README: all listed values are machine-learned estimates of what the stated method would give and should not be cited as calculations or measurements. Some random noise has been added.

Property: bulk-to-interface transfer energy (dopant energy at the best interface site minus that in the semiconductor); system: an interface between Hf (hcp) and Si(110) containing interstitial Cu (remark: an idealized interface); ML-r2SCAN value: -1.86 eV.
For the interface segregation energy of one Cu atom in an interstitial position located at the Si(001)/amorphous HfSiO4 boundary (remark: an idealized interface; a learned potential made the glass), ML-r2SCAN yields about -0.3 eV.
For reference, the ML-r2SCAN bulk-to-interface segregation energy for Ga on a host lattice site at the interface of YSi on Ge(110) (remark: an idealized interface) is about -0.36 eV.
Our ML-r2SCAN estimate of the interfacial dopant segregation energy for the amorphous ErLaO3/Si(001) heterointerface hosting the Pd interstitial (remark: an idealized interface; a learned potential made the glass) is -0.2 eV.
Going by ML-r2SCAN, the interface segregation energy for Zn (hcp) on Si(110) with the B_i defect at the interface (remark: an idealized interface) should be about -2.7 eV.
For F at an interstitial site at the ErBi/Si(111) interface (remark: an idealized interface), ML-r2SCAN gives the best-site segregation energy as about -3.13 eV.
ML-r2SCAN | the N_i defect located at the Ge(111)/Ta boundary (remark: an idealized interface) | segregation energy (negative when the best interface site is more stable than a site inside the semiconductor) | -5.3 eV
The short answer is that the ML-r2SCAN dopant segregation energy for the Mo interstitial where YIn3 meets Si(110) (remark: an idealized interface) is about -1.48 eV.
The minimum segregation energy (interface minus semiconductor interior, at the most favourable site) obtained with ML-r2SCAN for the OsB2/Ge(001) heterointerface hosting C occupying one Ge site (remark: an idealized interface) is 0.2 eV.
For the interfacial dopant segregation energy for the As-on-Si substitution placed at the YH2-on-Si(001) interface (remark: an idealized interface), the ML-r2SCAN value is about -1.69 eV.
We report the ML-r2SCAN interface segregation energy (referenced to the dopant inside the semiconductor, negative if the best interface site attracts it) for PdBi2 (relaxed from COD 9012855) on SiGe(110) with an interstitial Sc atom at the interface (remark: an idealized interface) as about -2.54 eV.
With ML-r2SCAN, the segregation energy per atom (most stable interface position minus a position inside the semiconductor) for a single Co interstitial at the plane of contact between Nb5Si3 and Ge(111) (remark: an idealized interface) is about -2.34 eV.
For the interfacial segregation energy for a single Ga atom replacing Si at the plane of contact between NbSi2 (CrSi2 type) and SiGe(001) (remark: an idealized interface), the ML-r2SCAN value is about -0.8 eV.
For the interfacial segregation energy (energy at the preferred interface site, taking the semiconductor interior as zero) for N at an interstitial site at the Si(001) face beneath a layer of LaSn3 (remark: an idealized interface), the ML-r2SCAN value is -2.30 eV.
The ML-r2SCAN number for the dopant segregation energy (best interface site relative to the semiconductor interior, negative if the interface is preferred) of B on the Si sublattice placed at the ZrNi2Si2-on-Si(001) interface (remark: an idealized interface) is about -0.71 eV.
Result for the Ga-on-Si substitution at the buried interface of V2C-covered Si(001) (remark: an idealized interface), ML-r2SCAN level, dopant segregation energy: about -0.8 eV.
